Surrogate-model predictions for real and hypothetical materials (not simulated directly)

compound & space group & method & average electron effective mass [m0] \\
\hline
NaLi₂Cr₃O₆ & C2/c, no. 15 & ML-r2SCAN+U & 6.0 \\
Sr₄SbAsO & Cmcm, no. 63 & ML-r2SCAN+rVV10 & 0.29 \\
Y4N2Te3 & P213 & ML-r2SCAN+rVV10 & 2.64 \\
K2CaI3H & C2/m & ML-r2SCAN+rVV10 & 0.86 \\
Cs6H7C8SN9 & P-1 & ML-DFT-r2SCAN & 1.67 \\
C₁₆H₁₆CuBr₂O₁₀ & P1̄, no. 2 & ML-r2SCAN+rVV10 & 19.0 \\
Na₆SrF₈ & Fm3̄m, no. 225 & ML-r2SCAN+U & 0.56 \\
RbMg4Sb2As & P4/mmm & ML-r2SCAN+rVV10 & 0.33 \\
cobalt mercury selenocyanate (HgCo(SeCN)₄) & I4̄, no. 82 & ML-DFT-r2SCAN & 5.5 \\
CsHBr₂ & I4/mcm, no. 140 & ML-r2SCAN+rVV10 & 0.39 \\
GaGeBr & Cmcm, no. 63 & ML-r2SCAN+rVV10 & 0.155 \\
RbPbBiF₆ & Cm, no. 8 & ML-r2SCAN+U & 1.14 \\